Machine-learning estimates, not calculations

{"compound": "CuInSe2(110) (I-42d) with a DyCl3(010) (Cmcm) overlayer", "method": "ML-estimated r2SCAN+rVV10", "work of separation [J/m²]": 0.2}
{"compound": "I4/m Nb4N5(001) on P4/nmm ZrSiS(001)", "method": "ML-estimated r2SCAN+rVV10", "work of separation [J/m²]": 1.2}